# Machine-learning estimates for possibly hypothetical materials (not calculations)

XeF4 (10-2) on top of ScAl3N4 (010) [wurtzite (11-20)] by ML-r²SCAN+rVV10 with HSE06 band edges -> VBO (XeF4 relative to ScAl3N4) -0.7 eV
Fm-3m AgCl(100) on Pnma SrIn2O4(001), fit 3 by ML-r²SCAN+rVV10 with HSE06 band edges -> VBO (AgCl relative to SrIn2O4) 0.9 eV